Machine-learning estimates, not calculations

Pbcn FeAl₃Si₂ (001)/Pm3̄m Cu₃Au (100) stack by ML-predicted r²SCAN+rVV10 → W_sep 3.42 J/m^2
Fm3̄m iridium (110)/Fm3̄m calcium (100) stack by ML-predicted r²SCAN+rVV10 → W_sep 3.65 J/m^2
Fm3̄m silver bromide (100)/C2/m alumina (100) stack by ML-predicted r²SCAN+rVV10 → W_sep 0.43 J/m^2
CuZn (110)/N-ended tungsten carbide-structured tantalum nitride (101̄2) interface by ML-predicted r²SCAN+rVV10 (remark: this method has passed no lab check, and failed one on pairs that react) → W_sep 1.76 J/m^2
Amm2 potassium niobate (010)/R3̄c indium fluoride (011̄2) stack by ML-predicted r²SCAN+rVV10 → W_sep 1.67 J/m^2
P63/mmc Ru(0001) on Fd-3m ScNi2(100) by ML-predicted r²SCAN+rVV10 → W_sep 4.15 J/m^2
Im3̄m molybdenum (110)/Fm3̄m vanadium dihydride (111) stack by ML-predicted r²SCAN+rVV10 → W_sep 4.32 J/m^2
Im3̄m vanadium (110)/I4₁/amd thorium tetrachloride (101) stack by ML-predicted r²SCAN+rVV10 (remark: this method failed a lab check: work of separation) → W_sep 1.1 J/m^2
C2/m Nb₂Se (001)/Fm3̄m platinum (111) stack by ML-predicted r²SCAN+rVV10 → W_sep 2.43 J/m^2
La(111) on TiO2(100) (rutile structure) by ML-predicted r²SCAN+rVV10 (remark: this method failed a lab check: a work of adhesion's change between two substrates) → W_sep 2.06 J/m^2
Fm3̄m thorium monophosphide (100)/Pm3̄m NdZn (100) stack by ML-predicted r²SCAN+rVV10 → W_sep 1.8 J/m^2
P6/mmm NbAu₂ (101̄1)/C2/m Nb₆C₅ (111̄) stack by ML-predicted r²SCAN+rVV10 → W_sep 3.22 J/m^2